Estimates from a network trained on simulations for real and hypothetical materials:

[ML-r2SCAN] orthorhombic ZrAs2 (space group Cmcm, No. 63) (remark: without LO-TO splitting): top optical phonon = 244 cm-1